# A fitted model's guesses for real and hypothetical materials (not first-principles results)

CaYAgTe₃ (space group P2₁/m), antisite Y on the Ca sublattice / ML-r2SCAN+rVV10 with HSE06 band edges (remark: further charges may be stable) / (+1/0) donor level above the valence band 1.09 eV
BaLaAuTeSe₂ (space group Cmcm), substitutional Er on the Au site / ML-HSE06 (remark: further charges may be stable; 4f levels left out) / (+1/0) donor level above the valence band 1.56 eV
Cs₂H₂P₂O₇ (space group C2/c), vacancy on the O sublattice / ML-DD-RSH-CAM (remark: further charges may be stable) / (+1/0) donor level above the valence band 4.98 eV
ordered BeGeAs₁.₅P₀.₅ (space group C2), substitutional O on the P site / ML-HSE06 (remark: further charges may be stable) / (+1/0) donor level above the valence band 0.10 eV
TiGe₂N₄ (space group R3̄m), vacancy on the N sublattice / ML-r2SCAN with HSE06 band edges (remark: further charges may be stable) / (+1/0) donor level above the valence band 1.92 eV
AgAlO₂ (space group R3̄m), substitutional Cl on the O site / ML-HSE06 (remark: further charges may be stable) / (+1/0) donor level above the valence band 2.75 eV
BaBi₂B₂O₇ (space group R32), antisite Bi on the Ba sublattice / ML-HSE06 (remark: further charges may be stable) / (+1/0) donor level above the valence band 3.05 eV
KNaTe (space group Pnma), substitutional Ag on the Na site / ML-r2SCAN+rVV10 with HSE06 band edges (remark: further charges may be stable) / (+1/0) donor level above the valence band 0.35 eV
Ga₂AlSb₃ (space group I4̄m2), Ga self-interstitial / ML-r2SCAN+rVV10 with HSE06 band edges (remark: further charges may be stable) / (+1/0) donor level above the valence band 1.18 eV
Li₄CaP₂ (space group R3̄m), vacancy on the P sublattice / ML-r2SCAN with HSE06 band edges (remark: further charges may be stable) / (+1/0) donor level above the valence band 1.67 eV
CaScF₅ (space group C2/c), F self-interstitial / ML-HSE06 (remark: further charges may be stable) / (+1/0) donor level above the valence band 0.69 eV
low-temperature Ru₂Ge₃, substitutional As on the Ge site / ML-HSE06 (remark: further charges may be stable) / (+1/0) donor level above the valence band 0.84 eV
Sr2ZnN2 (space group I4/mmm), Sr on Zn's site / ML-HSE06 (remark: further charges may be stable) / (+1/0) donor level above the valence band 0.40 eV
SrAs₂O₆ (space group Pbcn), antisite As on the Sr sublattice / ML-r2SCAN with HSE06 band edges (remark: further charges may be stable) / (+1/0) donor level above the valence band 3.03 eV
SrTiN2 (space group P4/nmm), C on N's site / ML-HSE06 (remark: further charges may be stable) / (+1/0) donor level above the valence band 0.31 eV
Sr₃(BSe₃)P (space group P6₃/mmc), vacancy on the P sublattice / ML-HSE06 (remark: further charges may be stable) / (+1/0) donor level above the valence band 2.05 eV
Ga₄Al₃Ge₁₄P₇ (space group Pmm2), substitutional Nb on the Al site / ML-r2SCAN with HSE06 band edges (remark: further charges may be stable) / (+1/0) donor level above the valence band 0.27 eV
AgCuFe₂O₄ (space group P6̄m2), substitutional Mg on the Cu site / ML-r2SCAN with HSE06 band edges (remark: further charges may be stable) / (+1/0) donor level above the valence band 1.64 eV
InGaP2 (space group P-4m2), In on Ga's site / ML-DD-RSH-CAM (remark: further charges may be stable) / (+1/0) donor level above the valence band 0.01 eV
CsYF₄ (space group Pnma), F self-interstitial / ML-r2SCAN with HSE06 band edges (remark: further charges may be stable) / (+1/0) donor level above the valence band 1.00 eV
ZnSiO₃ (space group C2/c), substitutional Al on the Zn site / ML-HSE06 (remark: further charges may be stable) / (+1/0) donor level above the valence band 5.21 eV
HfGeTe₄ (space group Cmc2₁), Hf self-interstitial / ML-r2SCAN+rVV10 with HSE06 band edges (remark: further charges may be stable) / (+1/0) donor level above the valence band 0.75 eV
La₃MoS₆ (space group P2/m), antisite S on the Mo sublattice / ML-HSE06 (remark: further charges may be stable) / (+1/0) donor level above the valence band 0.38 eV
Sr₂NF (space group Fd3̄m), substitutional Si on the N site / ML-r2SCAN with HSE06 band edges (remark: further charges may be stable) / (+1/0) donor level above the valence band 1.35 eV